{"formula": "Sr3P4 (100) with a cesium lead fluoride (100) overlayer", "xc": "ML-r²SCAN+rVV10 with HSE06 band edges", "barrier height for holes going from the film to the substrate [eV]": -1.15}
{"formula": "Fm-3m CeO2(110) on F-43m SiC(110)", "xc": "ML-r²SCAN+rVV10 with HSE06 band edges", "barrier height for holes going from the film to the substrate [eV]": -1.62}
{"formula": "bismuth oxide (10-1) with a BaMg2Bi2 (0001) overlayer", "xc": "ML-r²SCAN+rVV10 with HSE06 band edges", "barrier height for holes going from the film to the substrate [eV]": 2.50}
{"formula": "potassium zinc fluoride (110) with a cubic zinc sulfide (110) overlayer", "xc": "ML-r²SCAN+rVV10 with HSE06 band edges", "barrier height for holes going from the film to the substrate [eV]": 2.81}
{"formula": "cubic germanium telluride (111) with a titanium dioxide (100) [P4_2/mnm] overlayer", "xc": "ML-r²SCAN+rVV10 with HSE06 band edges", "barrier height for holes going from the film to the substrate [eV]": -3.30}
{"formula": "I-42m Cu2ZnSiTe4(110) on P63/mmc WS2(0001)", "xc": "ML-r²SCAN+rVV10 with HSE06 band edges", "barrier height for holes going from the film to the substrate [eV]": 0.60}
{"formula": "ferroelectric orthorhombic zirconia (100) with a rhombohedral gallium oxide (01-12) overlayer", "xc": "ML-r²SCAN+rVV10 with HSE06 band edges", "barrier height for holes going from the film to the substrate [eV]": -0.08}
{"formula": "silver phosphate (100) with a strontium hydride bromide (001) overlayer", "xc": "ML-r²SCAN+rVV10 with HSE06 band edges", "barrier height for holes going from the film to the substrate [eV]": -0.31}
{"formula": "ScNiSb (110) with an aluminum niobate (110) overlayer", "xc": "ML-r²SCAN+rVV10 with HSE06 band edges", "barrier height for holes going from the film to the substrate [eV]": -4.31}
{"formula": "hafnium silicate (100) with a niobium pentoxide (100) overlayer", "xc": "ML-r²SCAN+rVV10 with HSE06 band edges", "barrier height for holes going from the film to the substrate [eV]": 0.31}
{"formula": "aluminum arsenide (100) with a LaAsTe (001) overlayer", "xc": "ML-r²SCAN+rVV10 with HSE06 band edges", "barrier height for holes going from the film to the substrate [eV]": 0.53}
{"formula": "R-3m Ba2PCl(10-14) on Pm-3m SrZrO3(100), fit 4", "xc": "ML-r²SCAN+rVV10 with HSE06 band edges", "barrier height for holes going from the film to the substrate [eV]": 2.63}
{"formula": "Mg2NF (001) with a Cu2CdSnTe4 (101) overlayer", "xc": "ML-r²SCAN+rVV10 with HSE06 band edges", "barrier height for holes going from the film to the substrate [eV]": 1.17}
{"formula": "cuprous oxide (111) with a potassium chloride (110) overlayer", "xc": "ML-r²SCAN+rVV10 with HSE06 band edges", "barrier height for holes going from the film to the substrate [eV]": -3.32}
{"formula": "bismuth disulfide (10-1) with a boron (01-12) overlayer", "xc": "ML-r²SCAN+rVV10 with HSE06 band edges", "barrier height for holes going from the film to the substrate [eV]": 0.44}
{"formula": "gallium phosphide (100) with a scandium(III) sulfide (001) overlayer, fit 2", "xc": "ML-r²SCAN+rVV10 with HSE06 band edges", "barrier height for holes going from the film to the substrate [eV]": -0.98}